Surrogate-model predictions

{"compound": "tungsten mononitride (10-12) deposited on hexagonal cobalt (0001)", "method": "surrogate r2SCAN+rVV10", "work of separation (WoS) [J/m^2]": 4.28}
{"compound": "HgCdTe2 (100) [zincblende (110)] deposited on Ca4As2O (001)", "method": "surrogate r2SCAN+rVV10", "work of separation (WoS) [J/m^2]": 0.69}
{"compound": "RuAl(110) on LiAlO2(100) (γ-LiAlO2 structure)", "method": "surrogate r2SCAN+rVV10", "remark": "this method failed a lab check: a work of adhesion's change between two substrates", "interfacial cleavage energy [J/m^2]": 0.63}
{"compound": "VRh3 (100) deposited on cubic tantalum nitride (100)", "method": "surrogate r2SCAN+rVV10", "work of separation (WoS) [J/m^2]": 3.68}
{"compound": "SrGd2O4 (001) deposited on Bi12GeO20 (100)", "method": "surrogate r2SCAN+rVV10", "work of separation (WoS) [J/m^2]": 1.26}
{"compound": "Fm-3m Ir2P(111) on P42/nmc Nb4O5(101)", "method": "surrogate r2SCAN+rVV10", "work of separation (WoS) [J/m^2]": 2.65}
{"compound": "Nb2Se3 (10-1) deposited on strontium pyroniobate (010)", "method": "surrogate r2SCAN+rVV10", "remark": "this method failed a lab check: work of separation", "work of separation (WoS) [J/m^2]": 0.35}
{"compound": "P21/m TiS3(001) on Fm-3m PbTe(100)", "method": "surrogate r2SCAN+rVV10", "work of separation (WoS) [J/m^2]": 0.33}
{"compound": "TmMg (110) deposited on Y2BiO2 (103)", "method": "surrogate r2SCAN+rVV10", "work of separation (WoS) [J/m^2]": 1.83}
{"compound": "Mo3B2 (201) deposited on barium fluoride (110)", "method": "surrogate r2SCAN+rVV10", "remark": "this method failed a lab check: work of separation", "work of separation (WoS) [J/m^2]": 0.82}
{"compound": "dititanium nitride (110) deposited on Gd2BiO2 (101)", "method": "surrogate r2SCAN+rVV10", "work of separation (WoS) [J/m^2]": 3.06}
{"compound": "ruthenium diarsenide (001) deposited on silicon carbide (111)A (F-43m)", "method": "surrogate r2SCAN+rVV10", "work of separation (WoS) [J/m^2]": 3.35}